Output of a DFT surrogate for possibly hypothetical materials (not first-principles results).

Mg5Ag2(010) (Cmc2_1) by ML-r2SCAN meta-GGA -> work function 3.73 eV
Ca2AgZnGa2 (P3m1) by ML-HSE06 hybrid DFT -> predicted band gap 0.00 eV
amorphous Si0.43B0.31Al0.26O0.787N0.619 by ML-r²SCAN+rVV10 (remark: a learned potential made the glass) -> Young's modulus 132 GPa
junction between AlAsSb (Sb content 18.75%) and Al0.625Ga0.375As0.5625P0.4375, coherently strained to (001)-oriented InP by ML-HSE06+SOC (remark: this method failed a lab check) -> hole barrier from the first layer into the second 0.05 eV